These calculated values have been blurred a little, so none is exact

approximate HSE06 gives the Nb(Hf)-Sn(Hf) complex in baddeleyite-type hafnium(IV) oxide a donor ionization energy (+/0) of 2.08 eV. approximate HSE06 predicts that Ga on Hf's site next to La on Hf's site in HfZrO4 (Pc) (an ordered alloy) (remark: the host may rearrange around Ga_Hf–La_Hf(+1); a lower state of Ga_Hf–La_Hf(+1) may be missing; the host may rearrange around Ga_Hf–La_Hf(0)) has a donor ionization energy (+/0) of 5.58 eV.